Learned estimates of DFT results for possibly hypothetical materials (not simulated directly).

amorphous Al83Hf12Si5 oxynitride with 8% N
functional: ML-r²SCAN with HSE06's shift
remark: a learned potential made the glass; this method failed a lab check
predicted Tauc gap: 5.37 eV

Gd5Cr4Cu3SiO23 (I41/amd)
functional: ML-r²SCAN
remark: without LO-TO splitting
highest zone-center phonon frequency: 955 cm⁻¹

SrC4O4 (I4/mcm), interstitial O
functional: ML-HSE06
remark: further charges may be stable
transition level above valence band (+1/0): 0.62 eV

β-WO3 (Pbcn), N at the O position, growth conditions giving the lowest defect formation energy
functional: ML-r²SCAN with HSE06 band edges
remark: further charges may be stable
formation energy with Fermi level in mid gap: 3.03 eV

K2MgRh2O6 (R-3)
functional: ML-r²SCAN
shear modulus: 40.0 GPa

Cs4HgP2 (R-3m)
functional: ML-r²SCAN and r²SCAN+rVV10
electronic permittivity: 4.84

Mg2HfB6 (P6/mmm)
functional: ML-r²SCAN, from the Fermi surface
mean plasma frequency: 4.93 eV

GdPd(110) slab (Pbcm)
functional: ML-r²SCAN
work function: 3.26 eV

Ba2NdBiO6 (P21)
functional: ML-r²SCAN
remark: 4f levels left out
predicted band gap: 2.51 eV

PtIn2 deposited on zinc oxide (10-10)
functional: ML-r²SCAN with HSE06 band edges
remark: this method failed a lab check
electron barrier: 0.08 eV

monolayer GeSe on Au(111)
functional: ML-r²SCAN+rVV10
unrelaxed work of separation: 0.89 J/m²

LaIn2SbAs (I4mm)
functional: ML-r²SCAN
shear modulus: 18.6 GPa

amorphous Y62Fe38 oxynitride with 37% N
functional: ML-r²SCAN+rVV10
remark: a learned potential made the glass
formation energy: -2.48 eV/atom

Li3MnN2 (P63mc)
functional: ML-r²SCAN
shear modulus: 59 GPa

SrY2CoS5 (I4/mcm)
functional: ML-r²SCAN
mean electron effective mass: 2.02 electron masses

C17H19Co (P21)
functional: ML-r²SCAN+rVV10
bulk modulus: 11.5 GPa

Hf4VN5 (R-3m)
functional: ML-r²SCAN
bulk modulus: 264 GPa

NaWSbO6 (R3), at 300 K
functional: ML-r²SCAN
isotopically pure lattice thermal conductivity: 6.3 W/(m K)

Gd2GeMoO8 (I-4), H interstitial
functional: an ML model of the study of a defect (r²SCAN, against HSE06's band edges)
remark: further charges may be stable
defect's formation energy in mid-gap, under the growth that favours it: 0.06 eV

KNbO3/Na0.5Ag0.5TaO3 on KTa0.25Nb0.75O3(001)
functional: an ML model of a dielectric-dependent hybrid with spin–orbit coupling
remark: this method failed a lab check
hole barrier from the first layer into the second: -0.28 eV

monolayer zirconium trisulfide/niobium diselenide interface
functional: ML-r²SCAN+rVV10 with HSE06 band edges
remark: this method failed a lab check
electron barrier: 1.06 eV

crystalline Hf3Ti/hafnium silicate
functional: ML-r²SCAN
remark: a learned potential made the glass; this method failed a lab check
effective work function: 3.89 eV

Tl2MgSiS4(102) slab (I-42m)
functional: ML-r²SCAN+rVV10
ionization potential: 5.29 eV

Sn2TePb2SeO12 (P21/m)
functional: ML-r²SCAN
static dielectric constant: 20.9

Ac2O3 (Ia-3), Ac diffusion via vacancies, ion charge: 3, path: the easiest
functional: ML-r²SCAN on a learned potential's paths
migration barrier: 2.05 eV

glassy silicon lanthanum boron oxynitride (Si0.77La0.16B0.07O1.442N0.295)
functional: ML-r²SCAN
remark: a learned potential made the glass
static dielectric constant: 7.49

non-crystalline Fe0.59Nb0.23Si0.18
functional: ML-r²SCAN
remark: a learned potential made the glass
formation energy: -0.06 eV/atom

Ta2ReC3(105) slab (Immm)
functional: ML-r²SCAN
surface energy: 1.85 J/m²

La3Mg7NiAg12Pt2 (Cmmm)
functional: ML-r²SCAN
bulk modulus: 77 GPa

Ca2Sc14Al3Fe3Sn (P21/m)
functional: ML-r²SCAN
bulk modulus: 59 GPa

Dy3Y3Sc4Ga6O24 (P-1)
functional: ML-r²SCAN
shear modulus: 89 GPa

CsAsO2N2Na4 (P43212)
functional: ML-r²SCAN
static dielectric constant: 8.5